Approximate values from a learned model for real and hypothetical materials (not calculations):

At the ML-r²SCAN+rVV10 level, Ba6Na3SrSnAs2P5 (Amm2) (temperature: 300) shows a lattice contribution to the thermal conductivity at 300 K (directional average, single isotope per element, r2SCAN + BTE) of 1.45 W/(m·K).
At the ML-r²SCAN level, Fe30W48B22 metallic glass (remark: a learned potential made the glass) shows a formation energy of 0.17 eV atom⁻¹.
According to ML-r²SCAN, V7S8 (I4/mcm) (remark: without LO-TO splitting) has a highest-frequency Γ mode without LO–TO splitting of 385 1/cm.
At the ML-r²SCAN+rVV10 level, TiN (001)/SnO2-terminated BaSnO3 (001) (remark: this method failed a lab check) shows a work of separation of 2.03 J/m².
According to ML-r²SCAN+rVV10 with HSE06 band edges, a substitutional N impurity at the Se site (N_Se) in MoSe2 (R3m) (under the most favorable growth conditions for the defect) (remark: further charges may be stable) has a formation energy ΔEf with the Fermi level at the center of the bandgap of 1.05 eV.
According to ML-r²SCAN, TiWO5 (P-1) has a predicted band gap of 2.43 eV.
According to ML-r²SCAN, Sc3TiCu2Si4Au2 (Cmc2_1) has a plasma frequency of 2.26 eV.
At the ML-r²SCAN level, Mn2NiSb6 (C2/m) shows a bulk elastic modulus of 56 GPa.
According to ML-r²SCAN, Cd3SiAs2S2 (P-4m2) has an electronic part of the relative permittivity (εel) of 7.95.
At the ML-r²SCAN+rVV10 level, Cu2FeV3S8 (R3m) shows a predicted band gap of 0.00 eV.
At the ML-r²SCAN level, RhTe/Si (111) shows an interfacial energy γ of -0.70 J/m².
At the ML-r²SCAN level, the (01-12) surface of Sc2La4O9 (P-3c1) shows an ionization potential (IP) of 4.40 eV.
At the ML-r²SCAN level, the (111) surface of Pd12PtCu3 (P4/mmm) shows a r²SCAN adsorption energy of H of -0.69 eV.
According to ML-r²SCAN+rVV10, Hg and Mg on each other's sites in MgHg2Te3 (Cc) (charge: 0) has a ΔE for site exchange of a nearby atom pair of -0.01 eV.
At the ML-r²SCAN with HSE06 band edges level, a substitutional Ti impurity at the Ta site (Ti_Ta) in trirutile ZnTa2O6 (remark: further charges may be stable) shows a charge-state transition level (0/-) referenced to the VBM of 0.63 eV.
According to ML-r²SCAN, the (20-21) surface of MnZn3Ni (P-3m1) has a vacuum work function of 4.27 eV.